Approximate values from a learned model for possibly hypothetical materials (not calculations):

Crystal  Symmetry  Case  Theory  VBM depth below vacuum [eV]
BaBiSe2F  P4/nmm  (113) surface, from the bulk band edges  ML-hybrid DFT (HSE06)  5.0